Surrogate-model predictions

| crystal | functional | remark | result |
|---|---|---|---|
| La3TaO7(001) [Cmcm] covered by Sc5Si3(10-10) [P63/mcm] | ML-r2SCAN+rVV10 | this method failed a lab check: work of separation | work per unit area to separate the interface into two free surfaces 2.14 J m⁻² |
| Ti3InN(100) [Pm-3m] covered by NbN(100) [Fm-3m] | ML-r2SCAN+rVV10 | - | work per unit area to separate the interface into two free surfaces 2.94 J m⁻² |
| I4/mmm NbGa3(001) on Pnma GeSe(001) | ML-r2SCAN+rVV10 | this method failed a lab check: work of separation | work per unit area to separate the interface into two free surfaces 0.95 J m⁻² |
| CuAu(001) [P4/mmm] covered by TaO2(100) [P42/mnm] | ML-r2SCAN+rVV10 | - | work per unit area to separate the interface into two free surfaces 1.69 J m⁻² |
| RuAl(110) bonded to RhSi(001) | ML-r2SCAN+rVV10 | this method has passed no lab check, and failed one on pairs that react | reversible work per unit area to separate the interface into two free surfaces 3.62 J m⁻² |
| P4/mmm TiAl(101) on P-4m2 AlGaAs2(100) [zincblende (110)] | ML-r2SCAN+rVV10 | this method failed a lab check: work of separation | work per unit area to separate the interface into two free surfaces 1.93 J m⁻² |
| Ta5Si3(101) [I4/mcm] covered by ZrTe(10-11) [P-6m2] | ML-r2SCAN+rVV10 | - | work per unit area to separate the interface into two free surfaces 3.43 J m⁻² |
| P63/mmc Zr(10-11) on I41/amd Mo2N(101) | ML-r2SCAN+rVV10 | - | work per unit area to separate the interface into two free surfaces 4.53 J m⁻² |
| InI(010) [Cmcm] covered by W(110) [Pm-3n] | ML-r2SCAN+rVV10 | this method failed a lab check: work of separation | work per unit area to separate the interface into two free surfaces 1.95 J m⁻² |
| LaOS(111) [Cmce] covered by SrMg2N2(0001) [P-3m1] | ML-r2SCAN+rVV10 | - | work per unit area to separate the interface into two free surfaces 1.07 J m⁻² |
| BaO(100) [Fm-3m] covered by YPtSb(110) [F-43m] | ML-r2SCAN+rVV10 | - | work per unit area to separate the interface into two free surfaces 1 J m⁻² |
| CaF2(110) [Fm-3m] covered by MnPt(001) [P4/mmm] | ML-r2SCAN+rVV10 | this method failed a lab check: work of separation | work per unit area to separate the interface into two free surfaces 0.87 J m⁻² |